Estimates for ideal, clean interfaces

[estimated r2SCAN+rVV10] rhombohedral Ti5Al2C3(0001)/trigonal HfSe2(0001) interface (remark: this method failed a lab check: work of separation): work of separation = 2 J/m²
[estimated r2SCAN+rVV10] tetragonal NbP(101)/cubic YSe(100) interface: work of separation = 2.4 J/m²
[estimated r2SCAN+rVV10] Fd-3m YIr2(100) on Pnna GeAsSe(001) (remark: this method failed a lab check: work of separation): work of separation = 2.1 J/m²
[estimated r2SCAN+rVV10] orthorhombic LiB3O5(100)/orthorhombic YAlO3(100) interface: work of separation = 1.7 J/m²
[estimated r2SCAN+rVV10] orthorhombic IrGe(101)/trigonal Ta2C(0001) interface: work of separation = 4.9 J/m²
[estimated r2SCAN+rVV10] tetragonal SrMoO4(001)/orthorhombic BaCO3(101) interface: work of separation = 0.8 J/m²
[estimated r2SCAN+rVV10] NaCl-type ThGe(100)/tetragonal V8N(110) interface: work of separation = 3.3 J/m²
[estimated r2SCAN+rVV10] Cmcm InVO4(001) on R-3m B6P(10-11): work of separation = 3.1 J/m²
[estimated r2SCAN+rVV10] Fd-3m NdPt2(110) on Fm-3m Ba2MgWO6(110) (remark: this method failed a lab check: work of separation): work of separation = 1.9 J/m²
[estimated r2SCAN+rVV10] cubic AuZn(100)/trigonal SrMg2N2(10-11) interface (remark: this method failed a lab check: work of separation): work of separation = 1.4 J/m²
[estimated r2SCAN+rVV10] 1T-PtTe2(0001)/CsCl-type LiTl(110) interface: work of separation = 0.8 J/m²
[estimated r2SCAN+rVV10] rhombohedral Al2O3(01-12)/antifluorite Be2C(111) interface: work of separation = 1.6 J/m²
[estimated r2SCAN+rVV10] Al(111) in contact with ZrO2(101) (tetragonal zirconia structure) (remark: this method failed a lab check: a work of adhesion's change between two substrates): work of separation = 1 J/m²
[estimated r2SCAN+rVV10] β′-NbRu(101)/orthorhombic Ti3B4(001) interface: work of separation = 4 J/m²
[estimated r2SCAN+rVV10] trigonal Co2AlSi2(0001)/bcc W(111) interface: work of separation = 4.4 J/m²
[estimated r2SCAN+rVV10] cubic TiN(100)/hexagonal Mg(10-10) interface: work of separation = 1.1 J/m²
[estimated r2SCAN+rVV10] tetragonal TiAlN2(001) [rock salt (100)]/C15 ZrW2(111) interface: work of separation = 3.5 J/m²
[estimated r2SCAN+rVV10] CuZn(110) in contact with La2SiO5(−101) (X1 oxyorthosilicate type) (remark: this method failed a lab check: a work of adhesion's change between two substrates): work of separation = 0.9 J/m²
[estimated r2SCAN+rVV10] cubic PrN(100)/tetragonal CaHCl(001) interface: work of separation = 0.5 J/m²
[estimated r2SCAN+rVV10] Ag(001) on KMgF3(110) (cubic perovskite structure) (remark: this method failed a lab check: a work of adhesion's change between two substrates): work of separation = 0.5 J/m²
[estimated r2SCAN+rVV10] cubic LaCd(111)/cubic Na2S(111) interface (remark: this method failed a lab check: work of separation): work of separation = 0.7 J/m²
[estimated r2SCAN+rVV10] P63/mmc Zr2InN(0001) on Pnma Sb2Se3(100) (remark: this method failed a lab check: work of separation): work of separation = 3 J/m²
[estimated r2SCAN+rVV10] tetragonal Mo3B2(110)/hexagonal Ru(0001) interface: work of separation = 5.7 J/m²
[estimated r2SCAN+rVV10] rhombohedral Ga2O3(01-12)/orthorhombic HfGeTe4(010) interface: work of separation = 0.3 J/m²
[estimated r2SCAN+rVV10] cubic Pd3Sn(111)/orthorhombic CsS(010) interface (remark: this method failed a lab check: work of separation): work of separation = 0.8 J/m²
[estimated r2SCAN+rVV10] Re(0001) on C(110) (diamond structure) (remark: this method failed its lab check): work of separation = 5.4 J/m²
[estimated r2SCAN+rVV10] tetragonal Ta4N5(100)/tetragonal BAsO4(100) interface (remark: this method failed a lab check: work of separation): work of separation = 3.3 J/m²
[estimated r2SCAN+rVV10] Heusler Co2FeSi(111)/β-W(111) interface: work of separation = 6.3 J/m²
[estimated r2SCAN+rVV10] P63/mmc Ru2B3(10-12) on Fm-3m AgBr(100) (remark: this method failed a lab check: work of separation): work of separation = 1.5 J/m²
[estimated r2SCAN+rVV10] cubic FeCo(110)/pyrite-type CuS2(100) interface: work of separation = 2.7 J/m²
[estimated r2SCAN+rVV10] δ-Ni2Si(001)/orthorhombic YGe(010) interface: work of separation = 3 J/m²
[estimated r2SCAN+rVV10] trigonal SrMg2As2(0001)/β-BaO2H2(001) interface: work of separation = 1.1 J/m²